Estimated by a model fitted to DFT

Calculations on hexagonal MnSb (10-10) with an orthorhombic TiGe2 (111) overlayer with ML-predicted r2SCAN+rVV10 yield a work of interfacial separation of 1.52 J/m2.

Calculations on body-centered cubic Li (110) with a B32 LiGa (110) overlayer with ML-predicted r2SCAN+rVV10 yield a work of interfacial separation of 1.41 J/m2.

With ML-predicted r2SCAN+rVV10, we obtain for L12 ThRh3 (100) with a CuAu-I-type MnPt (110) overlayer a work of interfacial separation of 4.57 J/m2.

Calculations on orthorhombic TiSi (001) with a tetragonal Ta2Ni (101) overlayer with ML-predicted r2SCAN+rVV10 yield a work of interfacial separation of 3.85 J/m2.

With ML-predicted r2SCAN+rVV10, we obtain for B35 CoSn (20-21) with a tetragonal Ta2Ni (101) overlayer a work of interfacial separation of 3.97 J/m2.

Calculations on Rh (001) deposited on MnP-structured IrSi (011) with ML-predicted r2SCAN+rVV10 (remark: this method has passed no lab check, and failed one on pairs that react) yield a work of separation (WoS) of 4.23 J/m2.

Calculations on La (001) deposited on γ-LiAlO2-structured LiAlO2 (100) with ML-predicted r2SCAN+rVV10 (remark: this method failed a lab check: a work of adhesion's change between two substrates) yield a work of separation (WoS) of 0.46 J/m2.

With ML-predicted r2SCAN+rVV10, we obtain for CuPd (110) deposited on orthorhombic perovskite-structured LaGaO3 (010) (remark: this method failed a lab check: a work of adhesion's change between two substrates) a work of separation (WoS) of 1.88 J/m2.

With ML-predicted r2SCAN+rVV10, we obtain for orthorhombic YSi (010) with an orthorhombic Nb5B6 (010) overlayer a work of interfacial separation of 2.38 J/m2.

Calculations on hexagonal GaN (11-20) with a cubic SrHg (110) overlayer with ML-predicted r2SCAN+rVV10 (remark: this method failed a lab check: work of separation) yield a work of interfacial separation of 1.41 J/m2.

Calculations on Cr (110) deposited on cubic perovskite-structured KTaO3 (110) with ML-predicted r2SCAN+rVV10 (remark: this method failed a lab check: a work of adhesion's change between two substrates) yield a work of separation (WoS) of 1.89 J/m2.

With ML-predicted r2SCAN+rVV10, we obtain for cubic Mg3NF3 (100) with a tetragonal CuAu (110) overlayer (remark: this method failed a lab check: work of separation) a work of interfacial separation of 1.15 J/m2.